Machine-learning estimates, not calculations

With surrogate r2SCAN+rVV10, we obtain for TiGa<sub>3</sub> (001) (I4/mmm) covered by W (111) (Im-3m) a work of separation W<sub>sep</sub> of 4.42 J/m².

With surrogate r2SCAN+rVV10, we obtain for Ti(0001) on LaInO3(100) (orthorhombic perovskite structure) (remark: this method failed a lab check: a work of adhesion's change between two substrates) a work of separation W<sub>sep</sub> of 3.96 J/m².

Calculations on SnO (001) (P4/nmm) covered by NiSi (011) (Pnma) with surrogate r2SCAN+rVV10 (remark: this method failed a lab check: work of separation) yield a work of separation W<sub>sep</sub> of 0.74 J/m².

Calculations on BaS<sub>3</sub> (001) (P-42<sub>1</sub>m) covered by Pd (111) (Fm-3m) with surrogate r2SCAN+rVV10 (remark: this method failed a lab check: work of separation) yield a work of separation W<sub>sep</sub> of 1.84 J/m².

With surrogate r2SCAN+rVV10, we obtain for BiGaO<sub>3</sub> (010) (Pcca) covered by TiGa<sub>3</sub> (112) (I4/mmm) (remark: this method failed a lab check: work of separation) a work of separation W<sub>sep</sub> of 0.57 J/m².

With surrogate r2SCAN+rVV10, we obtain for Ir (111) (Fm-3m) covered by La<sub>10</sub>Si<sub>8</sub>O<sub>3</sub> (10-10) (P6/mmm) a work of separation W<sub>sep</sub> of 3.85 J/m².

With surrogate r2SCAN+rVV10, we obtain for Rb<sub>2</sub>TeCl<sub>6</sub> (111) (Fm-3m) covered by PtSe<sub>2</sub> (0001) (P-3m1) (remark: this method failed a lab check: work of separation) a work of separation W<sub>sep</sub> of 0.28 J/m².

With surrogate r2SCAN+rVV10, we obtain for LiAlGe (110) (F-43m) covered by Co<sub>2</sub>Si (100) (Pnma) (remark: this method failed a lab check: work of separation) a work of separation W<sub>sep</sub> of 3 J/m².

Calculations on TaB (111) (Cmcm) covered by ThP (100) (Fm-3m) with surrogate r2SCAN+rVV10 yield a work of separation W<sub>sep</sub> of 2.36 J/m².

Calculations on ThN (100) (Fm-3m) covered by Pa (101) (I4/mmm) with surrogate r2SCAN+rVV10 yield a work of separation W<sub>sep</sub> of 3.09 J/m².

Calculations on CdSe (11-20) (P6<sub>3</sub>mc) covered by Ru (0001) (P6<sub>3</sub>/mmc) with surrogate r2SCAN+rVV10 (remark: this method failed a lab check: work of separation) yield a work of separation W<sub>sep</sub> of 1.76 J/m².

Calculations on BaTiF<sub>6</sub> (10-10) (R-3m) covered by ZrSi<sub>2</sub> (010) (Cmcm) with surrogate r2SCAN+rVV10 (remark: this method failed a lab check: work of separation) yield a work of separation W<sub>sep</sub> of 1.22 J/m².

With surrogate r2SCAN+rVV10, we obtain for CuPd (110) on top of BeO (11−20) (wurtzite structure) (remark: this method failed a lab check: a work of adhesion's change between two substrates) a work of separation W<sub>sep</sub> of 0.88 J/m².

Calculations on La (0001) (P6<sub>3</sub>/mmc) covered by Pd<sub>3</sub>Te<sub>2</sub> (021) (Cmcm) with surrogate r2SCAN+rVV10 yield a work of separation W<sub>sep</sub> of 3.01 J/m².

Calculations on R-3c Fe2O3(0001) on Pnna BiTaO4(010) with surrogate r2SCAN+rVV10 yield a work of separation W<sub>sep</sub> of 1.13 J/m².

With surrogate r2SCAN+rVV10, we obtain for Fe<sub>3</sub>Al (110) (Fm-3m) covered by Fe (100) (Im-3m) a work of separation W<sub>sep</sub> of 4.65 J/m².

Calculations on Ti (0001) on top of Si<sub>3</sub>N<sub>4</sub> (10−10) (α-silicon nitride structure) with surrogate r2SCAN+rVV10 (remark: this method failed its lab check) yield a work of separation W<sub>sep</sub> of 3.93 J/m².

With surrogate r2SCAN+rVV10, we obtain for MgPdF<sub>6</sub> (01-12) (R-3) covered by CrB<sub>4</sub> (100) (Pnnm) (remark: this method failed a lab check: work of separation) a work of separation W<sub>sep</sub> of 4.51 J/m².

With surrogate r2SCAN+rVV10, we obtain for I4/mmm ZrAl3(101) on Cmcm YGe(010) a work of separation W<sub>sep</sub> of 2.22 J/m².

Calculations on Fd-3m YNi2(100) on Fm-3m Cs2PbCl6(100) with surrogate r2SCAN+rVV10 (remark: this method failed a lab check: work of separation) yield a work of separation W<sub>sep</sub> of 2.55 J/m².

With surrogate r2SCAN+rVV10, we obtain for Fm-3m HfC(100) on Fm-3m Co(100) a work of separation W<sub>sep</sub> of 3.01 J/m².

Calculations on WB<sub>2</sub> (0001) (P6<sub>3</sub>/mmc) covered by Ni<sub>3</sub>C (01-12) (R-3c) with surrogate r2SCAN+rVV10 yield a work of separation W<sub>sep</sub> of 5.25 J/m².

With surrogate r2SCAN+rVV10, we obtain for Be (0001) on top of Ta<sub>3</sub>N<sub>5</sub> (011) (pseudobrookite structure) (remark: this method failed its lab check) a work of separation W<sub>sep</sub> of 1.32 J/m².

Calculations on BeSe (100) (F-43m) covered by GeS (001) (Pnma) with surrogate r2SCAN+rVV10 yield a work of separation W<sub>sep</sub> of 0.43 J/m².